triclinic BaLaZnNbO6 (space group P1) by ML-HSE06 → estimated band gap 4.86 eV
MgS (100)/MgSe2 (110) by ML-r2SCAN+rVV10 (remark: this method failed a lab check) → work of separation 0.43 J/m²
junction between InP and AlAs1−xSbx (x = 0.4375) on a (001) InP substrate by ML-HSE06+SOC (remark: this method failed a lab check) → electron barrier from the first layer into the second 0.57 eV
IrPdSb4 (space group P21/c) by ML-r2SCAN → resistivity at 300 K 44.5 μΩ cm
tetragonal Hf5C4H (space group I4/m) by ML-r2SCAN → resistivity at 300 K 17.0 μΩ cm
tetragonal Tl2BeSnO4 (space group I-42m) by ML-HSE06 → energy of formation -1.40 eV per atom
Fm-3m Pd(111) on Fm-3m SnF3(100) by ML-r2SCAN+rVV10 (remark: this method failed a lab check) → work of separation 0.62 J/m²
orthorhombic VRuBe (space group Pmma) by ML-r2SCAN → shear modulus 133 GPa